Estimated by a model fitted to DFT

Calculations on the V_Hf-O_i complex in ferroelectric orthorhombic HfO2 with estimated hybrid DFT (HSE06) yield an E_bind for neutral defects (positive means attraction) of 2.22 eV. Calculations on La on Al's site next to interstitial Fe in wurtzite AlN (P63mc) with surrogate hybrid DFT (HSE06) yield an E_bind for (La_Al–Fe_i)^+ from La_Al^0 + Fe_i^+ (positive means attraction) of 0.3 eV. With ML-predicted hybrid DFT (HSE06), we obtain for the Fe_Ga-Mn_Ga complex in GaN an E_bind for (Fe_Ga–Mn_Ga)^0 from Fe_Ga^0 + Mn_Ga^0 (positive means attraction) of 0.22 eV. Calculations on interstitial Mn next to interstitial O in diamond cubic Si (Fd-3m) with surrogate hybrid DFT (HSE06) yield an E_bind for neutral defects (positive means attraction) of 0.65 eV.